Surrogate-model predictions

crystal	theory	remark	work of separation [J/m²]
F-43m AgI(110) on I41/amd TiO2(112)	ML-estimated r²SCAN+rVV10	-	0.3
hexagonal Ru(10-11)/hexagonal CdSe(10-10) stack	ML-estimated r²SCAN+rVV10	this method failed a lab check: work of separation	1.8